Output of a DFT surrogate for materials that may not exist (not first-principles results)

We ran ML-r2SCAN+rVV10 on the Sb(011̄2)/α-In₂Se₃ monolayer (tetrahedral In down) contact and found that its unrelaxed work of separation is 0.3 J/m². When a (1 1 2)-oriented surface of Zn₃Ni₃Pt₂ (Pmmm) is calculated with ML-RPBE, the adsorption energy of N by RPBE is 0.3 eV. When the Pu–Mn antisite pair in Mn₂PuS₄ (P4₁22) (charge: 0) is calculated with ML-r²SCAN, the energy to exchange two nearby atoms is 0.6 eV. When GdCrO₄(OH) (P2₁/c) is calculated with ML-r²SCAN, the hole mass is 5 m_e.